{"formula": "rhombohedral O55S6Sb10Se4", "sg": "#155", "xc": "ML-r2SCAN+rVV10", "mean electron mass [electron masses]": 0.6}
{"formula": "YIn3/CdS(10-10) interface", "xc": "ML-DFT (r2SCAN)", "interface energy [J/m²]": -0.6}
{"formula": "IrCu gate electrode on a-SiO2", "xc": "ML-DFT (r2SCAN)", "remark": "a learned potential made the glass", "unrelaxed work of separation [J/m²]": 0.6}
{"formula": "non-crystalline Co32Ta27B26Fe15", "xc": "ML-DFT (r2SCAN)", "remark": "a learned potential made the glass", "density [g/cm³]": 11.6}
{"formula": "film of orthorhombic CaTiO3(010) on trigonal BaMg2As2(0001)", "xc": "ML-r2SCAN+rVV10 with HSE06 band edges", "valence offset (film less substrate) [eV]": -3.2}
{"formula": "tetragonal Al2GaNi8", "sg": "#123", "xc": "ML-DFT (r2SCAN)", "energy of formation [eV per atom]": -0.4}
{"formula": "orthorhombic Cd2HgS2Se(130) surface", "sg": "#44", "case": "from the bulk band edges", "xc": "ML-r2SCAN+rVV10", "ionization potential [eV]": 6.0}
{"formula": "orthorhombic BaCdCs2P2", "sg": "#72", "xc": "ML-r2SCAN+rVV10", "mean electron mass [electron masses]": 0.3}